Machine-learning estimates, not calculations

[ML-predicted HSE06] m-HfO2, Se-on-O substitution and the W-on-Hf substitution on neighbouring sites: fixed-charge binding energy (q = -4) = 1.37 eV
[surrogate HSE06] 3C-carborundum, missing Si atom paired with the vanadium interstitial: binding energy of the complex (> 0 is attractive) for v_Si⁰ + vanadium_i²⁺ ⇌ (v_Si–vanadium_i)²⁺ = 3.7 eV
[ML-HSE06] monoclinic Ga2O3, N on O's site next to interstitial Co: energy released by the reaction N_O(0) + Co_i(+2) → N_O–Co_i(+2) = 0.26 eV